Properties predicted by machine learning for known or invented materials

At the ML-r2SCAN+rVV10 level, amorphous (GeO2)0.82(SnO2)0.12(SrO)0.06 (remark: a learned potential made the glass) shows an E of 55 GPa.

According to ML-r2SCAN with HSE06's shift, amorphous (HfO2)0.584(BaO)0.292(Sc2O3)0.096(Al2O3)0.028 (remark: a learned potential made the glass; this method failed a lab check) has a predicted E_Tauc of 5.45 eV.

According to ML-r²SCAN, Mn1 Na2 O6 Te1 in R3 has a predicted energy gap of 2.66 eV.

At the ML model of a learned potential level, amorphous (Sc2O3)0.322(SiO2)0.601(La2O3)0.077 shows a specific mass of 3.51 g/cm3.

According to ML-r2SCAN+rVV10, Ge4 Mn3 S18 Sb8 Se3 in C2/m has a bulk elastic modulus of 32.3 GPa.

At the ML-HSE06 + spin-orbit coupling level, InAs0.5625P0.4375/Al0.6875Ga0.3125As0.5625Sb0.4375 on In0.75Al0.25As(001) (remark: this method failed a lab check) shows a valence band offset of InAs0.5625P0.4375 with respect to Al0.6875Ga0.3125As0.5625Sb0.4375 of -0.24 eV.

According to ML-r²SCAN, a largely disordered Sc gate on amorphous Al2O3 (remark: a learned potential made the glass; this method failed a lab check) has an effective work function of 3.33 eV.

According to ML-r2SCAN+rVV10 with HSE06 band edges, CuZn(110) on TiO2(101) (rutile structure) has a φBn of 0.41 eV.

At the ML-r2SCAN with hybrid band edges level, amorphous La0.8Ti0.2O1.6 deposited on 4H-SiC (remark: a learned potential made the glass; this method failed a lab check) shows an electron injection barrier of 0.30 eV.

At the ML-r²SCAN level, VRuIr6 in P4/mmm shows a Drude plasma frequency of 6.22 eV.

At the ML-r2SCAN with hybrid band edges level, amorphous Sc0.8B0.2O1.5 on Si (remark: a learned potential made the glass; this method failed a lab check) shows an electron injection barrier of 1.77 eV.

According to ML-r²SCAN, ZnTe(110) covered by Pb has an interfacial energy σ of 0.31 J m-2.

According to ML-PBEsol, the (11-20) surface of ZrNb4Mo3 in R-3m has a work function Φ of 4.49 eV.

At the ML-r2SCAN+rVV10 level, amorphous (SnO2)0.558(SiO2)0.279(In2O3)0.134(Al2O3)0.029 (remark: a learned potential made the glass) shows an E of 105 GPa.

At the ML-r²SCAN level, Cu1 Pd1 Sn1 in I4mm shows an E_f of -0.20 eV/atom.

At the ML-r²SCAN level, a dilute solid solution of ruthenium in Nb shows an impurity solution energy relative to its pure element of -1.14 eV.